Machine-learning estimates, not calculations

zircon-type HfSiO4, titanium on the silicon site next to zirconium substituting for silicon by surrogate HSE06 -> binding energy (positive if they attract) (Ti_Si(0) + Zr_Si(0) → Ti_Si–Zr_Si(0)) 0.07 eV
CdTe (F-43m), C interstitial in the +2 charge state, zinc-blende by surrogate HSE06 -> migration barrier 0.97 eV
monoclinic Ga2O3, Ag-on-Ga substitution with Ca at a site normally held by Ga as its nearest neighbour by ML-estimated HSE06 (remark: shallow levels aren't counted) -> (0/-1) level measured from the valence band maximum 1.08 eV
α-quartz SiO2, Sr substituting for Si paired with a Be_i interstitial by surrogate HSE06 -> binding energy (positive if they attract) (Fermi level at the valence band's top) 0.32 eV
wurtzite ZnO, one Mg atom in place of a host Zn atom paired with Ga at a site normally held by Zn at nearest-neighbour distance by ML-estimated HSE06 -> binding energy (positive if they attract) (Ga_Zn(+1) + Mg_Zn(0) → Ga_Zn–Mg_Zn(+1)) -0.02 eV
zinc-blende GaP, interstitial Co paired with a N_i interstitial by estimated HSE06 -> complex binding energy for total charge +1 0.59 eV
BeO, +1 state of interstitial Lu, wurtzite by surrogate r2SCAN -> activation energy for migration 1.23 eV
tetragonal SrTiO3, first-neighbour pair formed by N at a site normally held by O and the Re-on-Sr substitution by estimated HSE06 -> binding energy associated with N_O(-1) + Re_Sr(0) → N_O–Re_Sr(-1) 0.32 eV
hexagonal BN, nearest-neighbor pair of a W_B substitution and an In atom occupying a B site by ML-HSE06 -> binding energy at E_F = mid-gap 0.58 eV
m-HfO2, K_Hf-Te_O complex by estimated HSE06 -> complex binding energy for total charge -1 3.01 eV
sapphire (Al2O3), potassium replacing an aluminum atom next to silicon on the aluminum site by ML-estimated HSE06 -> binding energy (attraction positive) for K_Al(0) + Si_Al(+1) → K_Al–Si_Al(+1) 0.68 eV
4H-SiC, first-neighbour pair formed by an extra Cl atom between lattice sites and Pt on the Si sublattice by estimated HSE06 -> binding energy for E_F pinned at mid-gap 1.48 eV